These calculated values have been blurred a little, so none is exact

At the approximate DFT-HSE06 level, F on O's site next to a vacancy of Hf in monoclinic HfO2 [P21/c] (remark: v_Hf(-4) may not be converged) shows an E_bind (F_O (q = +1) + V_Hf (q = -4) → (F_O–V_Hf) (q = -3), energy cost of separating the pair) of 2.18 eV.